Q: What does ML-r2SCAN+rVV10 with HSE06 band edges give for Pm-3m Pd3Sn(110) on Fd-3m C(100), fit 2 (remark: this method failed a lab check)?
A: The φBn is 4.3 eV.

Task: estimate the ML-r2SCAN+rVV10 with HSE06 band edges result for BiAlO₃(112̄0) [R3c] with a Ti(101̄1) [P6₃/mmc] overlayer (remark: this method failed a lab check).
Answer: φBn 0.6 eV

Q: What does ML-r2SCAN+rVV10 with HSE06 band edges give for BeTe(110) [F4̄3m] with a Cu₃Al(001) [Pmmn] overlayer (remark: this method failed a lab check)?
A: The φBn is 1.4 eV.

Task: estimate the ML-r2SCAN+rVV10 with HSE06 band edges result for BiS₂(101̄) [C2/m] with a Pt(111) [Fm3̄m] overlayer (remark: this method failed a lab check).
Answer: φBn 0.7 eV